ML-r2SCAN meta-GGA gives V4La3AcSi8 in P6/mmm a bulk modulus B_0 of 96 GPa.
ML-r²SCAN+rVV10 with HSE06 band edges predicts that NdMg2(111) (Fd-3m)/CdSe(10-10) (P6_3mc) (remark: this method failed a lab check; 4f levels left out) has a φ_Bn of -0.26 eV.